Estimates for ideal, clean interfaces

Crystal, Method, Remark, Result
tetragonal BaNb₇O₉(001)/cubic NiAl(111), ML-predicted r2SCAN+rVV10, -, work of separation per unit area 1.49 J/m^2
cubic YPd₃(111)/hexagonal MoC(112̄0), ML-predicted r2SCAN+rVV10, -, work of separation per unit area 3.77 J/m^2
Ta(110)/Ta₂Si(101) (CuAl2 structure), ML-predicted r2SCAN+rVV10, "this method has passed no lab check, and failed one on pairs that react", interface separation energy 4.43 J/m^2
cubic BaMoO₃(100)/cubic SrHg(110), ML-predicted r2SCAN+rVV10, -, work of separation per unit area 1.97 J/m^2
Pm-3m Ni3Ge(111) on F-43m InAs(111)A, ML-predicted r2SCAN+rVV10, this method failed a lab check: work of separation, work of separation per unit area 1.73 J/m^2
tetragonal Hf₂Ge(112)/orthorhombic IrSi(010), ML-predicted r2SCAN+rVV10, -, work of separation per unit area 3.74 J/m^2
hexagonal BaAg₅(0001)/tetragonal Nb₅Si₃(101), ML-predicted r2SCAN+rVV10, -, work of separation per unit area 2.28 J/m^2
orthorhombic Ni₃B(010)/TaN(112̄0) [P6̄m2], ML-predicted r2SCAN+rVV10, -, work of separation per unit area 4.32 J/m^2
orthorhombic MgTi₂O₅(001)/wurtzite-derived Mg₂PN₃(100), ML-predicted r2SCAN+rVV10, -, work of separation per unit area 1.24 J/m^2
cubic LaMg(100)/cubic SrPd₂(100), ML-predicted r2SCAN+rVV10, -, work of separation per unit area 2.46 J/m^2
L-Mg₂NF(001)/tetragonal MgF₂(100), ML-predicted r2SCAN+rVV10, -, work of separation per unit area 0.95 J/m^2
Pmn21 TaIrTe4(001) on R-3m RbSmSe2(0001), ML-predicted r2SCAN+rVV10, this method failed a lab check: work of separation, work of separation per unit area 0.29 J/m^2
hexagonal Ti(101̄0)/fcc Ac(100), ML-predicted r2SCAN+rVV10, -, work of separation per unit area 2.36 J/m^2
cubic ScAuSn(110)/cubic K₂O(110), ML-predicted r2SCAN+rVV10, -, work of separation per unit area 2.09 J/m^2
P42/mnm TiO2(100) on Fm-3m SrS(100), ML-predicted r2SCAN+rVV10, -, work of separation per unit area 0.42 J/m^2
Fd-3m PrPt2(111) on P-6m2 InSe(0001), ML-predicted r2SCAN+rVV10, this method failed a lab check: work of separation, work of separation per unit area 1.27 J/m^2
antifluorite Rh₂P(110)/fcc Al(111), ML-predicted r2SCAN+rVV10, -, work of separation per unit area 3.21 J/m^2
fcc Co(110)/tetragonal HfH₂(112), ML-predicted r2SCAN+rVV10, -, work of separation per unit area 3.23 J/m^2
P4/mmm CoPt(101) on I4/mcm Mo5Si3(110), ML-predicted r2SCAN+rVV10, -, work of separation per unit area 4.08 J/m^2
CrB-type NiB(010)/orthorhombic Ba₃P₄(100), ML-predicted r2SCAN+rVV10, this method failed a lab check: work of separation, work of separation per unit area 1.68 J/m^2
Al(001)/CoSi₂(111) (fluorite structure), ML-predicted r2SCAN+rVV10, "this method has passed no lab check, and failed one on pairs that react", interface separation energy 2.39 J/m^2
orthorhombic CrB(111)/InSe(0001) [P6̄m2], ML-predicted r2SCAN+rVV10, this method failed a lab check: work of separation, work of separation per unit area 0.63 J/m^2
aragonite-type NdBO₃(011)/cubic Si(110), ML-predicted r2SCAN+rVV10, -, work of separation per unit area 0.94 J/m^2
tetragonal PbTiO₃(100)/PbFCl-type LaSF(001), ML-predicted r2SCAN+rVV10, -, work of separation per unit area 1.14 J/m^2